Ga2Ni3Zr3 (No. 47) / ML-DFT (r2SCAN) / C66: 74.9 GPa
CrZnCa2O6 (No. 14) / ML-DFT (r2SCAN) / C66: 68.1 GPa
K2PtAs4O8Br2 (No. 14) / ML-DFT (r2SCAN) / C66: 12.6 GPa
SrBiLaO5 (No. 2) / ML-r2SCAN+U / C66: 45.7 GPa
MoMnGa2O6 (No. 15) / ML-r2SCAN+U / C66: 48.6 GPa
AsOF (Pnma) / ML-r2SCAN+rVV10 / C66: 12.4 GPa
Al4Pd3CoLa2 (No. 115) / ML-DFT (r2SCAN) / C66: 16.9 GPa
MgMnCa2Se4 (No. 115) / ML-DFT (r2SCAN) / C66: 21.6 GPa
Ca3TeC4 (No. 12) / ML-DFT (r2SCAN) / C66: 17.9 GPa
InPd2Pr2 (No. 127) / ML-DFT (r2SCAN) / C66: 35.4 GPa
Ti6Nb8Si6W3C10 (No. 8) / ML-DFT (r2SCAN) / C66: 150.2 GPa
Ga4Ir3Ni (No. 139) / ML-DFT (r2SCAN) / C66: 70.9 GPa
In3V2Ti4C3 (No. 123) / ML-DFT (r2SCAN) / C66: 111.4 GPa
SnPdAlGe2 (No. 107) / ML-DFT (r2SCAN) / C66: 33.0 GPa
C10H8Ga2SnI2N2 (No. 14) / ML-r2SCAN+rVV10 / C66: 6.1 GPa
InPt2SrGe (No. 129) / ML-DFT (r2SCAN) / C66: 11.2 GPa
SnBaAs (No. 129) / ML-r2SCAN+rVV10 / C66: 35.0 GPa
GaSn2ErPt4 (No. 139) / ML-DFT (r2SCAN) / C66: 58.7 GPa
Y2GaAu (Amm2) / ML-DFT (r2SCAN) / C66: 68.3 GPa
Rh2CoZr6 (No. 38) / ML-DFT (r2SCAN) / C66: 37.6 GPa
BaLaAgTe2Se (Cmcm) / ML-r2SCAN+rVV10 / C66: 30.9 GPa
Rh2Co3MnLa2 (No. 139) / ML-DFT (r2SCAN) / C66: 39.0 GPa
HgMgNaF6 (No. 15) / ML-r2SCAN+U / C66: 21.6 GPa
AuMgGe3 (No. 107) / ML-DFT (r2SCAN) / C66: 15.6 GPa
AuBaTe2 (No. 122) / ML-r2SCAN+rVV10 / C66: 15.9 GPa
In2Nd5O10Cl (No. 1) / ML-DFT (r2SCAN) / C66: 50.5 GPa
SrPtSnSi2 (I4mm) / ML-DFT (r2SCAN) / C66: 39.8 GPa
ZrInCuSe4 (No. 74) / ML-DFT (r2SCAN) / C66: 18.3 GPa
Ta4MnCoY2 (No. 38) / ML-DFT (r2SCAN) / C66: 51.1 GPa
Sr5Ca2Al10Zn3Ag10Pd2 (Pm) / ML-DFT (r2SCAN) / C66: 29.2 GPa
RbNa11O3 (No. 31) / ML-r2SCAN+rVV10 / C66: 1.0 GPa
AlPt2Sc (No. 123) / ML-DFT (r2SCAN) / C66: 89.3 GPa